# Surrogate-model predictions for known or invented materials

When As4Cs4SiTi (I222, #23) is calculated with ML-r2SCAN meta-GGA, the static dielectric constant is 10.9.

When P63/mmc CuScO2(10-10) on Pnma BaCO3(100) is calculated with ML-r2SCAN+rVV10 (remark: this method failed a lab check), the work of separation is 0.82 J/m².

We ran ML-r2SCAN meta-GGA on Dy3GaSn4 (P-6, #174) and found that its shear modulus is 36.8 GPa.

When In2SbTi5 (I4/mcm, #140) is calculated with ML-r2SCAN+rVV10, the estimated band gap is 0.00 eV.

We ran ML-r2SCAN+rVV10 on the (20-1) surface of CdBi2Br8 (C2/m) (from the bulk band edges) and found that its ionization potential is 7.22 eV.

We ran ML-r2SCAN with HSE06's shift on a-S69Ag22Sb9 (remark: a learned potential made the glass; this method failed a lab check) and found that its estimated Tauc gap is 1.18 eV.

When the (10-14) surface of NaLa5Se6S2 (R-3m) is calculated with ML-r2SCAN+rVV10, the ionization potential is 5.27 eV.

When P6TaV2 (C2/m, #12) is calculated with ML-r2SCAN meta-GGA, the estimated band gap is 0.00 eV.